Formula	Method	Remark	Conduction band offset (In0.6875Al0.3125P relative to In0.9375Al0.0625As0.875Sb0.125) [eV]
In0.9375Al0.0625As0.875Sb0.125/In0.6875Al0.3125P on Ge(110)	ML-HSE06 + SOC	this method failed a lab check	0.77